About these data: all values are estimated by a machine-learned model of the named method and are neither calculated nor measured. Some random noise has been added.

In the surrogate r2SCAN description of C substituting for Si at the interface that Si(001) forms with TiSe (remark: an idealized interface), the dopant segregation energy (positive if the dopant prefers the semiconductor interior to every interface site) is -0.59 eV.
With surrogate r2SCAN, the best-site segregation energy for an interstitial Ti atom at the boundary between Si(111) and a film of CrGe (remark: an idealized interface) is -0.81 eV.
For the Pd interstitial sitting between the Zr₅Ge₃ (Mn5Si3 type) film and the Si(110) surface (remark: an idealized interface), we find the surrogate r2SCAN segregation energy (best interface site versus semiconductor bulk, negative values favour pile-up) to be -2.3 eV.
Property: relaxed work of separation; system: the Pd(111)/WO₃(010) interface after the addition of F at a dose of 9.0e14 cm^-2 (remark: not checked against measurements); surrogate r2SCAN value: 0.4 J/m^2.
Based on surrogate HSE06, the binding energy (positive if they attract) (between neutral defects) for a vacancy of Zn next to Mg on Zn's site in wurtzite ZnO (P63mc) is estimated at about -0.2 eV.
For the Ta_Ge-H_i associate in zinc blende SiGe (F-43m, No. 216, ordered alloy), the surrogate HSE06 association energy (neutral defects, positive = bound) is 1.5 eV.
